Sr2WBiO6 in I4/m, neutral Bi vacancy, Bi-rich | ML-r²SCAN | unrelaxed defect formation energy 1.6 eV
La$_2$O$_3$C$_2$ in #65, neutral $\mathrm{V_{O}}$ defect, O-rich | ML-r²SCAN | unrelaxed defect formation energy 6 eV
MnAl$_3$Ge in #4, neutral $\mathrm{V_{Mn}}$ defect, Mn-rich | ML-r²SCAN | unrelaxed defect formation energy 1.6 eV
C3SnN in Pm-3m, neutral C vacancy, C-rich | ML-r²SCAN | unrelaxed defect formation energy 1.8 eV
Ti$_5$OsN$_6$ in #12, neutral $\mathrm{V_{Ti}}$ defect, Ti-rich | ML-r²SCAN | unrelaxed defect formation energy 3.6 eV
Ni$_3$SeSi$_4$ in #11, neutral $\mathrm{V_{Si}}$ defect, Si-rich | ML-r²SCAN | unrelaxed defect formation energy 1.3 eV
Sr$_4$AlPO$_8$ in #65, neutral $\mathrm{V_{Al}}$ defect, Al-rich | ML-r²SCAN | unrelaxed defect formation energy 13 eV
TaPd$_3$ in #139, neutral $\mathrm{V_{Ta}}$ defect, Ta-rich | ML-r²SCAN | unrelaxed defect formation energy 3.0 eV
LiCaPuO$_5$ in #15, neutral $\mathrm{V_{O}}$ defect, O-rich | ML-r2SCAN+rVV10 | unrelaxed defect formation energy 3.6 eV
Mg$_6$HfO$_8$ in #225, neutral $\mathrm{V_{O}}$ defect, O-rich | ML-r²SCAN | unrelaxed defect formation energy 7 eV
Au$_6$Pb$_5$ in #15, neutral $\mathrm{V_{Au}}$ defect, Au-rich | ML-r²SCAN | unrelaxed defect formation energy 0.6 eV
Nb$_2$FeB$_2$ in #127, neutral $\mathrm{V_{Nb}}$ defect, Nb-rich | ML-r²SCAN | unrelaxed defect formation energy 4.6 eV
Ti$_2$Fe$_9$Zn in #123, neutral $\mathrm{V_{Fe}}$ defect, Fe-rich | ML-r²SCAN | unrelaxed defect formation energy 1.8 eV
In2SiTe in I-42d, neutral In vacancy, In-rich | ML-r2SCAN+rVV10 | unrelaxed defect formation energy 3.2 eV
LaPdAu in Pnma, neutral Pd vacancy, Pd-rich | ML-r²SCAN | unrelaxed defect formation energy 1.5 eV
Ba3Ti3O6(AlO3)2 in P-62m, neutral O vacancy, O-rich | ML-r²SCAN | unrelaxed defect formation energy 6 eV